ML-r2SCAN shifted to the HSE06 gap gives Ir$_{4}$La$_{9}$RbO$_{24}$ [I4/m] a refractive index at 589 nm (across c) of 2.48. ML-r2SCAN shifted to the HSE06 gap+SOC predicts that Pb$_{3}$Cd$_{2}$Ba$_{5}$Se$_{10}$ [R3m] has a refractive index at 589 nm (across c) of 3.31. ML-r2SCAN shifted to the HSE06 gap predicts that SrCuAsO$_{4}$ [I$\bar{4}$] has a refractive index at 589 nm (across c) of 1.86. ML-r2SCAN+rVV10 shifted to the HSE06 gap predicts that HgNaLiI$_{4}$ [I$\bar{4}$] has a refractive index at 589 nm (across c) of 2.12. ML-r2SCAN+rVV10 shifted to the HSE06 gap predicts that Cs2KRhBr6 [P-3m1] has a refractive index at 589 nm (across c) of 1.91. ML-r2SCAN shifted to the HSE06 gap predicts that V$_{2}$NpScO$_{8}$ [I$\bar{4}$] has a refractive index at 589 nm (across c) of 2.87. ML-r2SCAN+rVV10 shifted to the HSE06 gap predicts that YH$_{2}$Cl [R$\bar{3}$m] has a refractive index at 589 nm (across c) of 2.44. ML-r2SCAN+rVV10 shifted to the HSE06 gap predicts that Zn$_{4}$P$_{2}$Te [I$\bar{4}$2d] has a refractive index at 589 nm (across c) of 3.43. ML-r2SCAN shifted to the HSE06 gap+SOC predicts that YbIAt [P4/nmm] has a refractive index at 589 nm (across c) of 2.24. ML-r2SCAN shifted to the HSE06 gap gives MoBi$_{6}$O$_{12}$ [R$\bar{3}$] a refractive index at 589 nm (across c) of 2.70. ML-r2SCAN+rVV10 shifted to the HSE06 gap predicts that AgK$_{2}$As [P6$_{3}$/mmc] has a refractive index at 589 nm (across c) of 3.27. ML-r2SCAN+rVV10 shifted to the HSE06 gap predicts that K$_{2}$Cs$_{4}$SbP [P$\bar{6}$m2] has a refractive index at 589 nm (across c) of 2.35. ML-r2SCAN shifted to the HSE06 gap gives U$_{2}$InRbO$_{8}$ [P$\bar{3}$m1] a refractive index at 589 nm (across c) of 1.99. ML-r2SCAN+rVV10 shifted to the HSE06 gap gives Nb$_{3}$SeBr$_{6}$F [P3m1] a refractive index at 589 nm (across c) of 2.51. ML-r2SCAN+rVV10 shifted to the HSE06 gap gives SnNa$_{2}$Br$_{5}$Cl [I4mm] a refractive index at 589 nm (across c) of 1.91. ML-r2SCAN+rVV10 shifted to the HSE06 gap gives RhLiCs$_{2}$I$_{6}$ [P$\bar{3}$m1] a refractive index at 589 nm (across c) of 2.42.